## K4SrGe3O9 (C2/c, #15)
ML-HSE06 results
high-frequency relative permittivity: 2.6

## Rb2Mg3ZrF12 (R-3m, #166)
ML-HSE06 results
high-frequency relative permittivity: 2.0

## YVO4 (C2/c, #15)
ML-r2SCAN results
high-frequency relative permittivity: 4.5

## BaLaAgTe3 (R3m, #160)
ML-r2SCAN and r2SCAN+rVV10 results
high-frequency relative permittivity: 7.5

## CsHSi2O5 (Pnma, #62)
ML-HSE06 results
high-frequency relative permittivity: 2.3

## CsTlZrF6 (P312, #149)
ML-PBE0 results
high-frequency relative permittivity: 2.1

## Ti6Cu2Sn7MoO30 (P2_1, #4)
ML-HSE06 results
high-frequency relative permittivity: 4.9

## InAu2S3 (Pbam, #55)
ML-HSE06 results
high-frequency relative permittivity: 7.6

## CrSnMoO6 (P4_2nm, #102)
ML-HSE06 results
high-frequency relative permittivity: 5.6

## Sr5Sb4O15 (P-3c1, #165)
ML-HSE06 results
high-frequency relative permittivity: 3.6

## Lu4Al2O9 (P21/c)
ML-r2SCAN results
r2SCAN high-frequency relative permittivity: 3.5

## Ca2Sr2Bi2S (I4/mmm)
ML-HSE06 results
high-frequency relative permittivity: 9

## DyBeV3Cr2O13 (Cc, #9)
ML-r2SCAN results
high-frequency relative permittivity: 4.9

## RbBe(BF4)F2 (Pm, #6)
ML-HSE06 results
high-frequency relative permittivity: 1.9

## Li2GaFeO4 (R-3m, #166)
ML-PBEsol+U, on the structure from r2SCAN+U results
high-frequency relative permittivity: 4.8

## C5H4N4O (F-43m, #216)
ML-HSE06 results
high-frequency relative permittivity: 2.6